Rough figures, taken from calculations and perturbed at random.

For a system consisting of aluminum in rhodium at 500 K, the approximate r²SCAN Gibbs free energy of grain boundary segregation is -0.20 eV.
In this work, the binding energy of the complex (positive means attraction) for neutral defects for a complex of an interstitial Na atom and a S-for-O substitution in alpha-quartz silica at the approximate HSE06 level is about 1.50 eV.
System: the N–vacancy pair moving on the C sublattice in rock-salt titanium carbide; functional: approximate r²SCAN; energy of the highest-lying transition state in which the impurity atom moves: about 3.80 eV.
Approximate r2SCAN+rVV10 W$_{ad}$ (unrelaxed) for single-layer SnSe$_{2}$ supported on Sb(0001): about 0.3 J/m^2.
If you need the binding energy of the solute-vacancy pair (positive when bound) for the In–vacancy pair moving on the Au sublattice in fcc gold, approximate r²SCAN gives about 0.1 eV.
With exchange and correlation described by approximate HSE06, the (-1/-2) CTL above the VBM for a complex of a B-for-Si substitution and an Al-for-Si substitution in β-silicon nitride is 1.8 eV.
Within the approximate r2SCAN (Ansatz, on a learned potential's structure, mesh ang: 45) approximation, the segregation energy normalized by the number of defects for the S-doped Cu Σ27(115) grain boundary (open substitutional site, 2× cell) takes the value -0.35 eV.
The short answer is that the approximate r²SCAN interfacial segregation energy relative to bulk In$_{0.5}$Ga$_{0.5}$P for Be substituting for Al, Ga or In at the In$_{0.5}$Al$_{0.5}$P/In$_{0.5}$Ga$_{0.5}$P(001) interface (0.78 x 10^14 cm^-2) is 0.04 eV.
Using approximate r2SCAN+rVV10 with HSE06 band edges, we find that the conduction-band edge of the top layer above that of the bottom layer for MoTe2 on PtSeS is 0.80 eV.
The approximate r²SCAN value of the E(dopant in Al$_{0.25}$Ga$_{0.75}$N) − E(dopant in GaN) for Ge incorporated on Al or Ga sites at the Al$_{0.25}$Ga$_{0.75}$N/GaN(0001) heterojunction interface (2.85 x 10^14 cm^-2) is 0.18 eV.
The value we adopt for the approximate r²SCAN E(impurity at interface) − E(impurity in bulk Ge) of O as an interstitial at the interface of Ge on Si0.25Ge0.75(001) (0.79×10¹⁴ per cm²) (remark: the alloy is an ordered stand-in) is -1.81 eV.
Applied to the B-on-Si defect in atomic layer 4 (site 1, next to 4 Si atoms) of the Si/amorphous Ti$_{0.50}$Si$_{0.50}$ junction, sample 14, approximate r2SCAN (VASP, relaxed) gives the change in electron Schottky barrier height as about 0.67 eV.
For a Zr$_{3}$O(0001) contact on BaTiSi$_{3}$O$_{9}$(11$\bar{2}$0) (remark: this method failed a lab check: a barrier's change between two metals on one substrate), approximate r2SCAN+rVV10 with HSE06 band edges gives the p-type barrier height as 3.93 eV.
Within the approximate HSE06 approximation, the (+1/0) CTL below the CBM for Fe on Ga's site next to interstitial Li in wurtzite GaN (P63mc) takes the value 0.80 eV.
For a complex of a missing O atom and a Si-for-Y substitution in C-type yttrium oxide (remark: some electrons of Si_Y(-2) may be the host's own), the binding energy of the complex (positive means attraction) for Fermi energy at the conduction band edge expected from approximate HSE06 is about 1.23 eV.
For the conduction-band edge of the second layer above that of the first layer for the Al$_{0.125}$Ga$_{0.875}$As$_{0.75}$P$_{0.25}$–Ga$_{0.9375}$In$_{0.0625}$As heterointerface on a (110) In$_{0.625}$Al$_{0.375}$P substrate, the approximate HSE06 + SOC value is -0.22 eV.
